Learned estimates of DFT results for real and hypothetical materials (not simulated directly):

ML-r2SCAN+rVV10 gives orthorhombic Mg$_{2}$SiO$_{4}$ (100) on tetragonal Sr$_{2}$ZnN$_{2}$ (001) (remark: this method failed a lab check) a work of separation per unit area of 1.70 J/m².

ML-DFT (r2SCAN) gives a (100) slab of tetragonal YTa$_{10}$FeGe$_{4}$ (P$\bar{4}$m2) a work function Φ of 3.88 eV.

ML-r2SCAN+rVV10 predicts that a-Ga$_{0.59}$Mg$_{0.21}$Sr$_{0.2}$O$_{1.29}$ (remark: a learned potential made the glass) has a Young modulus of 90 GPa.

ML-hybrid DFT (HSE06) predicts that triclinic Nd$_{2}$In$_{3}$As$_{5}$O$_{20}$ (P1) (remark: 4f levels left out) has an estimated E$_{g}$ of 4.53 eV.

ML-DFT (r2SCAN) predicts that cubic MnSb (Fm$\bar{3}$m) has a K$_{0}$ of 61 GPa.

ML-DFT (r2SCAN) predicts that a-Si-C (33 at.% C, balance Si, 2.380 g/cc) (remark: a learned potential made the glass) has a static dielectric constant of 16.2.

ML-r2SCAN+rVV10 gives monolayer ZrS3 on Cu(111) a rigid work of separation of 1.50 J/m².

ML-DFT (r2SCAN) predicts that rhombohedral Cs$_{2}$RbAl$_{3}$F$_{12}$ (R$\bar{3}$m) (remark: without LO-TO splitting) has a highest optical phonon frequency at Γ of 703 cm⁻¹.

ML-DFT (r2SCAN) predicts that cubic Sr$_{4}$TeSe$_{3}$ (Pm$\bar{3}$m) has a κ$_{L}$ (avg., isotopically pure, 300 K, r2SCAN-BTE) of 8.0 W/(m K).

ML-DFT (r2SCAN) predicts that a (11$\bar{2}$) slab of monoclinic Sr$_{5}$Cr$_{2}$O$_{12}$ (C2/m) has a work function Φ of 5.19 eV.

ML-r2SCAN+U predicts that hexagonal Au$_{3}$Cr$_{7}$O$_{12}$ (P$\bar{6}$2m) has a modulus of rigidity of 65 GPa.

ML-r2SCAN+rVV10 gives a-B$_{0.41}$P$_{0.35}$Ga$_{0.16}$Al$_{0.08}$O$_{1.85}$ (remark: a learned potential made the glass) a Young modulus of 48.2 GPa.